About these data: all values are estimated by a machine-learned model of the named method and are neither calculated nor measured. Some random noise has been added.

The ML-estimated HSE result for the binding energy E_b (neutral defects, positive if bound) of a gold–cadmium defect pair (Au_Ge–Cd_Ge) in zincblende SiGe (ordered alloy) is 0.35 eV.
ML-estimated HSE predicts the binding energy of the added interstitial for the Mo_i defect trapped by a dopant-vacancy complex of composition SeV in Ge (remark: all defects neutral) to be 3.1 eV.
Next is one Ru atom in an interstitial position bound to the P2V cluster in diamond-cubic Ge, where ML-estimated HSE puts the capture energy (drop in energy on adding one neutral interstitial to the neutral cluster) at 4.1 eV.
In the case of a Hf substitutional on Ge next to interstitial Zr (Hf_Ge–Zr_i) in zinc-blende Si0.5Ge0.5 (an ordered alloy), the binding energy (positive if they attract) (between neutral defects) from ML-estimated HSE is 1.6 eV.
With ML-estimated HSE, the binding energy (neutral defects, > 0 is attractive) for the C-N pair (C_{Ge}–N_{i}) in zinc-blende SiGe (ordered alloy structure) is 0.9 eV.
For reference, the ML-estimated HSE incremental binding energy (separate cluster and interstitial minus the combined complex, all neutral) for Ni at an interstitial site added to a vacant site bordered by one Ga in substitutional positions in diamond-cubic Ge (Fd-3m, #227) is 3.25 eV.
Density functional theory with ML-estimated HSE puts the pair binding energy (neutral defects, positive if bound) for Cl on Si's site next to Cr on Si's site in diamond cubic Si (Fd-3m) at 2.02 eV.
Our ML-estimated HSE estimate of the association energy (energy released on pairing) for neutral defects for the Ba–Cr complex (Ba_Ge–Cr_Ge) in germanium is 1.8 eV.
